Estimated by a model fitted to DFT

At the surrogate r2SCAN+rVV10 level, CuTe(001)/SrMoO4(001) (remark: this method failed a lab check: work of separation) shows a W_sep of 0.27 J/m².

At the surrogate r2SCAN+rVV10 level, Bi3Se4(0001)/KPrO2(10-14) (remark: this method failed a lab check: work of separation) shows a W_sep of 0.45 J/m².

According to surrogate r2SCAN+rVV10, Ac(110)/Ba2Nb5O9(001) has a W_sep of 2.18 J/m².

According to surrogate r2SCAN+rVV10, Zr(10-10)/LaMg3(100) has a W_sep of 2.29 J/m².

At the surrogate r2SCAN+rVV10 level, Ba2CaWO6(110)/IrP3(100) shows a W_sep of 1.38 J/m².

According to surrogate r2SCAN+rVV10, InF3(0001)/GaF3(0001) has a W_sep of 1.72 J/m².

According to surrogate r2SCAN+rVV10, Ba(110) on SnO(001) (litharge structure) (remark: this method failed a lab check: a work of adhesion's change between two substrates) has a W_sep of 0.53 J/m².

According to surrogate r2SCAN+rVV10, Sb2Te(0001)/hexagonal BN(0001) (remark: this method failed a lab check: work of separation) has a W_sep of 0.27 J/m².

According to surrogate r2SCAN+rVV10, P4/mmm TiAl(101) on Fm-3m BaF2(111) (remark: this method failed a lab check: work of separation) has a W_sep of 0.69 J/m².

According to surrogate r2SCAN+rVV10, Pm-3m NiAl(110) on Cmcm SrSn(001) has a W_sep of 1.42 J/m².

According to surrogate r2SCAN+rVV10, ZnGeP2(100)/K3AuO(100) has a W_sep of 1.34 J/m².

According to surrogate r2SCAN+rVV10, Tm(0001)/NiSb2(010) has a W_sep of 2.84 J/m².